Q: What does ML-HSE06+SOC give for Ge/ZnS on Si(001)?
A: The estimated first layer's gap is 0.56 eV.

Task: estimate the ML-HSE06+SOC result for the interface of In₀.₁₂₅Al₀.₅₆₂₅Ga₀.₃₁₂₅P with In₀.₁₈₇₅Ga₀.₈₁₂₅As₀.₈₇₅Sb₀.₁₂₅, (001) orientation, at the in-plane lattice constant of GaAs₀.₁₈₇₅P₀.₈₁₂₅.
Answer: estimated first layer's gap 2.14 eV

Q: What does ML-HSE06+SOC give for AlAs0.8125Sb0.1875/GaAs0.9375Sb0.0625 on In0.54Al0.46As(110)?
A: The estimated first layer's gap is 1.59 eV.

Task: estimate the ML-HSE06+SOC result for the interface of In₀.₆₂₅Ga₀.₃₇₅As₀.₅₆₂₅P₀.₄₃₇₅ with In₀.₅Al₀.₅As₀.₃₇₅P₀.₆₂₅, (001) orientation, at the in-plane lattice constant of GaAs.
Answer: estimated first layer's gap 1.07 eV

Q: What does ML-HSE06+SOC give for the interface of In₀.₄₃₇₅Al₀.₀₆₂₅Ga₀.₅P with Ge, (001) orientation, at the in-plane lattice constant of In₀.₂₅Al₀.₇₅As?
A: The estimated first layer's gap is 1.75 eV.

Task: estimate the ML-HSE06+SOC result for In0.5625Ga0.4375As/In0.4375Al0.5625As0.8125P0.1875 on InP(001).
Answer: estimated first layer's gap 0.60 eV

Q: What does ML-HSE06+SOC give for the interface of In₀.₁₈₇₅Al₀.₈₁₂₅As₀.₆₈₇₅P₀.₃₁₂₅ with GaAs₀.₂₅Sb₀.₇₅, (001) orientation, at the in-plane lattice constant of GaAs?
A: The estimated first layer's gap is 1.96 eV.

Task: estimate the ML-HSE06+SOC result for the interface of In₀.₈₁₂₅Ga₀.₁₈₇₅As with AlAs₀.₄₃₇₅Sb₀.₅₆₂₅, (001) orientation, at the in-plane lattice constant of InP.
Answer: estimated first layer's gap 0.418 eV

Q: What does ML-HSE06+SOC give for the interface of CdS₀.₄₃₇₅Se₀.₃₁₂₅Te₀.₂₅ with AlAs₀.₃₇₅Sb₀.₆₂₅, (001) orientation, at the in-plane lattice constant of InAs₀.₈₁₂₅Sb₀.₁₈₇₅?
A: The estimated first layer's gap is 1.24 eV.

Q: What does ML-HSE06+SOC give for the interface of In₀.₈₁₂₅Ga₀.₁₈₇₅As₀.₈₁₂₅Sb₀.₁₈₇₅ with In₀.₃₁₂₅Ga₀.₆₈₇₅As, (001) orientation, at the in-plane lattice constant of InP?
A: The estimated first layer's gap is 0.203 eV.

Task: estimate the ML-HSE06+SOC result for the interface of In₀.₀₆₂₅Ga₀.₉₃₇₅N with Al₀.₆₈₇₅Ga₀.₃₁₂₅N, (101̄0) orientation, at the in-plane lattice constant of GaN.
Answer: estimated first layer's gap 3.04 eV

Task: estimate the ML-HSE06+SOC result for the interface of Al₀.₆₈₇₅Ga₀.₃₁₂₅P with In₀.₇₅Al₀.₂₅P, (001) orientation, at the in-plane lattice constant of GaP.
Answer: estimated first layer's gap 2.21 eV

Q: What does ML-HSE06+SOC give for the interface of Si₀.₀₉₃₇₅Ge₀.₉₀₆₂₅ with Si₀.₈₁₂₅Ge₀.₁₈₇₅, (110) orientation, at the in-plane lattice constant of Ge?
A: The estimated first layer's gap is 0.77 eV.

Task: estimate the ML-HSE06+SOC result for In0.1875Al0.25Ga0.5625As/In0.3125Al0.25Ga0.4375As on Al0.1875Ga0.8125As0.125P0.875(001).
Answer: estimated first layer's gap 1.42 eV

Task: estimate the ML-HSE06+SOC result for the interface of Al₀.₈₇₅Ga₀.₁₂₅As with Al₀.₃₇₅Ga₀.₆₂₅As₀.₇₅P₀.₂₅, (110) orientation, at the in-plane lattice constant of Ge.
Answer: estimated first layer's gap 1.97 eV

Q: What does ML-HSE06+SOC give for the interface of In₀.₈₁₂₅Ga₀.₁₈₇₅As₀.₆₈₇₅P₀.₃₁₂₅ with In₀.₁₈₇₅Ga₀.₈₁₂₅As₀.₅₆₂₅Sb₀.₄₃₇₅, (001) orientation, at the in-plane lattice constant of GaAs₀.₃₁₂₅P₀.₆₈₇₅?
A: The estimated first layer's gap is 0.76 eV.

Q: What does ML-HSE06+SOC give for the interface of Al₀.₉₃₇₅Ga₀.₀₆₂₅N with In₀.₂₅Al₀.₇₅N, (0001) orientation, at the in-plane lattice constant of GaN?
A: The estimated first layer's gap is 4.94 eV.

Q: What does ML-HSE06+SOC give for GaAs/Si0.375Ge0.625 on Ge(110)?
A: The estimated first layer's gap is 1.29 eV.

Q: What does ML-HSE06+SOC give for the interface of InSb with In₀.₂₅Al₀.₇₅As₀.₃₁₂₅Sb₀.₆₈₇₅, (001) orientation, at the in-plane lattice constant of GaSb?
A: The estimated first layer's gap is 0.133 eV.

Task: estimate the ML-HSE06+SOC result for the interface of In₀.₀₆₂₅Al₀.₈₇₅Ga₀.₀₆₂₅As with Al₀.₈₇₅Ga₀.₁₂₅P, (001) orientation, at the in-plane lattice constant of GaAs.
Answer: estimated first layer's gap 1.93 eV

Q: What does ML-HSE06+SOC give for GaAs0.0625Sb0.9375/Ge on In0.4375Ga0.5625As(001)?
A: The estimated first layer's gap is 0.63 eV.

Q: What does ML-HSE06+SOC give for the interface of In₀.₀₆₂₅Ga₀.₉₃₇₅As with In₀.₁₂₅Al₀.₆₂₅Ga₀.₂₅As₀.₅Sb₀.₅, (001) orientation, at the in-plane lattice constant of In₀.₆₂₅Al₀.₃₇₅As?
A: The estimated first layer's gap is 0.513 eV.

Q: What does ML-HSE06+SOC give for the interface of In₀.₁₈₇₅Al₀.₈₁₂₅Sb with InAs₀.₆₈₇₅P₀.₃₁₂₅, (001) orientation, at the in-plane lattice constant of AlP₀.₅Sb₀.₅?
A: The estimated first layer's gap is 0.78 eV.

Q: What does ML-HSE06+SOC give for the interface of In₀.₆₈₇₅Al₀.₀₆₂₅Ga₀.₂₅P₀.₆₂₅Sb₀.₃₇₅ with In₀.₆₈₇₅Al₀.₃₁₂₅As₀.₇₅Sb₀.₂₅, (001) orientation, at the in-plane lattice constant of InP?
A: The estimated first layer's gap is 0.81 eV.

Q: What does ML-HSE06+SOC give for the interface of InAs₀.₉₃₇₅Sb₀.₀₆₂₅ with In₀.₆₈₇₅Ga₀.₃₁₂₅As, (110) orientation, at the in-plane lattice constant of InP?
A: The estimated first layer's gap is 0.248 eV.

Q: What does ML-HSE06+SOC give for the interface of GaAs₀.₅₆₂₅Sb₀.₄₃₇₅ with AlAs₀.₆₈₇₅Sb₀.₃₁₂₅, (110) orientation, at the in-plane lattice constant of In₀.₃₇₅Al₀.₆₂₅As?
A: The estimated first layer's gap is 0.78 eV.

Task: estimate the ML-HSE06+SOC result for the interface of Al₀.₆₈₇₅Ga₀.₃₁₂₅As₀.₂₅P₀.₆₂₅Sb₀.₁₂₅ with In₀.₂₅Ga₀.₇₅As₀.₃₁₂₅P₀.₆₈₇₅, (001) orientation, at the in-plane lattice constant of InP.
Answer: estimated first layer's gap 1.27 eV

Q: What does ML-HSE06+SOC give for the interface of GaAs₀.₁₂₅Sb₀.₈₇₅ with In₀.₂₅Al₀.₇₅As, (001) orientation, at the in-plane lattice constant of AlAs₀.₈₇₅Sb₀.₁₂₅?
A: The estimated first layer's gap is 0.59 eV.

Task: estimate the ML-HSE06+SOC result for the interface of Ge with In₀.₁₈₇₅Al₀.₇₅Ga₀.₀₆₂₅P, (001) orientation, at the in-plane lattice constant of GaAs.
Answer: estimated first layer's gap 0.74 eV

Q: What does ML-HSE06+SOC give for the interface of In₀.₁₈₇₅Ga₀.₈₁₂₅N with Mg₀.₃₇₅Cd₀.₂₅Zn₀.₃₇₅O, (101̄0) orientation, at the in-plane lattice constant of GaN?
A: The estimated first layer's gap is 2.46 eV.

Task: estimate the ML-HSE06+SOC result for the interface of In₀.₅₆₂₅Ga₀.₄₃₇₅As with In₀.₃₁₂₅Al₀.₆₈₇₅As, (001) orientation, at the in-plane lattice constant of In₀.₅₆₂₅Al₀.₄₃₇₅P.
Answer: estimated first layer's gap 0.67 eV

Task: estimate the ML-HSE06+SOC result for the interface of AlAs₀.₅₆₂₅Sb₀.₄₃₇₅ with In₀.₃₁₂₅Al₀.₆₈₇₅As₀.₁₂₅Sb₀.₈₇₅, (001) orientation, at the in-plane lattice constant of InAs.
Answer: estimated first layer's gap 1.29 eV